Output of a DFT surrogate for materials that may not exist (not simulated directly).

Within ML-r²SCAN, a-Hf₂₇.₃Zr₁₀.₁O₃₈.₂N₂₄.₄ (remark: a learned potential made the glass) is found to have a static dielectric constant of 25.4.
Be₂AlAsN₄ (space group No. 31) was studied in ML-r²SCAN, where its bulk modulus equals 209 GPa.
Ba₂CuAgAs₂ (space group No. 51) was studied in ML-r²SCAN+rVV10, where its bulk modulus equals 54 GPa.
La5Cu2Zn5 (space group C2/m) was studied in ML-r²SCAN, where its energy of formation equals -0.25 eV per atom.